Surrogate-model predictions

cubic ruthenium aluminide (111) on top of cubic TbHg (110) | ML-estimated r2SCAN+rVV10 | W<sub>sep</sub>: 3.66 J/m²
hexagonal sodium peroxide (10-10) on top of rhombohedral nickel titanate (0001) | ML-estimated r2SCAN+rVV10 | W<sub>sep</sub>: 1.89 J/m²
P63/mmc InGaO3(10-12) on R-3m YOF(0001) | ML-estimated r2SCAN+rVV10 | W<sub>sep</sub>: 1.13 J/m²
W(110) on Ca-ended CaSnO3(010) (orthorhombic perovskite structure) | ML-estimated r2SCAN+rVV10 (remark: this method failed a lab check: a work of adhesion's change between two substrates) | W<sub>sep</sub>: 1.61 J/m²
tetragonal titanium hydride (101) on top of tetragonal strontium orthotitanate (001) | ML-estimated r2SCAN+rVV10 (remark: this method failed a lab check: work of separation) | W<sub>sep</sub>: 0.9 J/m²
interface between iridium (111) and yttrium tantalate (−111) | ML-estimated r2SCAN+rVV10 (remark: this method failed a lab check: a work of adhesion's change between two substrates) | W<sub>sep</sub>: 1.28 J/m²
tetragonal TaNi<sub>2</sub> (001) on top of orthorhombic neodymium scandate (100) | ML-estimated r2SCAN+rVV10 (remark: this method failed a lab check: work of separation) | W<sub>sep</sub>: 2.01 J/m²
tetragonal titanium aluminide (101) on top of rhombohedral bismuth (01-12) | ML-estimated r2SCAN+rVV10 | W<sub>sep</sub>: 1.87 J/m²
tetragonal silver indium telluride (110) on top of cubic strontium oxide (100) | ML-estimated r2SCAN+rVV10 | W<sub>sep</sub>: 0.39 J/m²
interface between hafnium (0001) and Sc-terminated scandium diboride (0001) | ML-estimated r2SCAN+rVV10 (remark: this method has passed no lab check, and failed one on pairs that react) | W<sub>sep</sub>: 3.16 J/m²
orthorhombic YGe (010) on top of tetragonal Zr<sub>2</sub>Ni (101) | ML-estimated r2SCAN+rVV10 | W<sub>sep</sub>: 2.6 J/m²
cubic Pd<sub>16</sub>S<sub>7</sub> (110) on top of cubic aluminum antimonide (110) | ML-estimated r2SCAN+rVV10 (remark: this method failed a lab check: work of separation) | W<sub>sep</sub>: 2.3 J/m²
hexagonal zirconium monotelluride (10-10) on top of rhombohedral yttrium oxyfluoride (0001) | ML-estimated r2SCAN+rVV10 (remark: this method failed a lab check: work of separation) | W<sub>sep</sub>: 0.26 J/m²
tetragonal niobium tetratelluride (100) on top of monoclinic zinc tungstate (111) | ML-estimated r2SCAN+rVV10 (remark: this method failed a lab check: work of separation) | W<sub>sep</sub>: 0.36 J/m²
orthorhombic niobium monoboride (010) on top of tetragonal CuAu (001) | ML-estimated r2SCAN+rVV10 | W<sub>sep</sub>: 4.28 J/m²
rhombohedral strontium cyanamide (11-20) on top of tetragonal magnesium germanium phosphide (101) | ML-estimated r2SCAN+rVV10 | W<sub>sep</sub>: 1.18 J/m²
rhombohedral bismuth telluride (0001) on top of tetragonal silver gallium telluride (101) | ML-estimated r2SCAN+rVV10 | W<sub>sep</sub>: 0.24 J/m²
P-3m1 CaCd2As2(0001) on R-3m KErS2(10-14) | ML-estimated r2SCAN+rVV10 | W<sub>sep</sub>: 0.69 J/m²
hexagonal zinc (0001) on top of cubic potassium tantalate (110) | ML-estimated r2SCAN+rVV10 (remark: this method failed a lab check: work of separation) | W<sub>sep</sub>: 0.7 J/m²
cubic sodium hydride (100) on top of hexagonal YCuO<sub>2</sub> (10-10) | ML-estimated r2SCAN+rVV10 | W<sub>sep</sub>: 0.67 J/m²
hexagonal SrAg<sub>5</sub> (0001) on top of rhombohedral MgB<sub>9</sub>N (0001) | ML-estimated r2SCAN+rVV10 (remark: this method failed a lab check: work of separation) | W<sub>sep</sub>: 1.93 J/m²
orthorhombic chromium tetraboride (101) on top of cubic scandium arsenide (100) | ML-estimated r2SCAN+rVV10 | W<sub>sep</sub>: 2.06 J/m²
P63/mmc NiAs(10-10) on Im-3m Li(100) | ML-estimated r2SCAN+rVV10 | W<sub>sep</sub>: 2.31 J/m²
cubic lanthanum (110) on top of orthorhombic bismuth vanadate (010) | ML-estimated r2SCAN+rVV10 (remark: this method failed a lab check: work of separation) | W<sub>sep</sub>: 2.55 J/m²